Predictions of a model fitted to DFT for possibly hypothetical materials

## crystalline Ti3WN4/HfO2 interface, interfacial oxygen 2 nm⁻²
ML-DFT-r2SCAN results
remark: a learned potential made the glass
ideal work of separation with unrelaxed surfaces: 3.50 J/m²

## crystalline W3Ru/Al2O3 interface, interfacial oxygen 7 nm⁻²
ML-DFT-r2SCAN results
remark: a learned potential made the glass
ideal work of separation with unrelaxed surfaces: 1.67 J/m²

## SrRe/HfO2 interface
ML-DFT-r2SCAN results
remark: a learned potential made the glass
ideal work of separation with unrelaxed surfaces: 2.47 J/m²

## largely disordered MgZn on amorphous ZrO2
ML-DFT-r2SCAN results
remark: a learned potential made the glass
ideal work of separation with unrelaxed surfaces: 2.39 J/m²

## CaNi/SiO2 interface
ML-DFT-r2SCAN results
remark: a learned potential made the glass
ideal work of separation with unrelaxed surfaces: 2.06 J/m²

## largely disordered BaW/HfO2 interface
ML-DFT-r2SCAN results
remark: a learned potential made the glass
ideal work of separation with unrelaxed surfaces: 2.68 J/m²

## Os3Mg on amorphous ZrO2 with 7 O/nm² between them
ML-DFT-r2SCAN results
remark: a learned potential made the glass
ideal work of separation with unrelaxed surfaces: 3.39 J/m²

## crystalline TiVC2/ZrO2 interface, interfacial oxygen 4.5 nm⁻²
ML-DFT-r2SCAN results
remark: a learned potential made the glass
ideal work of separation with unrelaxed surfaces: 3.89 J/m²

## crystalline Au3Ta/ZrO2 interface
ML-DFT-r2SCAN results
remark: a learned potential made the glass
ideal work of separation with unrelaxed surfaces: 2.29 J/m²

## Al3Ga/SiO2 interface
ML-DFT-r2SCAN results
remark: a learned potential made the glass
ideal work of separation with unrelaxed surfaces: 0.77 J/m²

## crystalline Nb3TiN4 on amorphous HfSiO4
ML-DFT-r2SCAN results
remark: a learned potential made the glass
ideal work of separation with unrelaxed surfaces: 1.07 J/m²

## crystalline Ag3Ta/Al2O3 interface, interfacial oxygen 7 nm⁻²
ML-DFT-r2SCAN results
remark: a learned potential made the glass
ideal work of separation with unrelaxed surfaces: 2.80 J/m²

## Bi3Zr on amorphous HfO2 with 4.5 O/nm² between them
ML-DFT-r2SCAN results
remark: a learned potential made the glass
ideal work of separation with unrelaxed surfaces: 2.99 J/m²

## crystalline Nb3W on amorphous ZrO2
ML-DFT-r2SCAN results
remark: a learned potential made the glass
ideal work of separation with unrelaxed surfaces: 3.38 J/m²

## IrY on amorphous HfO2
ML-DFT-r2SCAN results
remark: a learned potential made the glass
ideal work of separation with unrelaxed surfaces: 3.20 J/m²

## largely disordered PtY on amorphous Al2O3
ML-DFT-r2SCAN results
remark: a learned potential made the glass
ideal work of separation with unrelaxed surfaces: 3.61 J/m²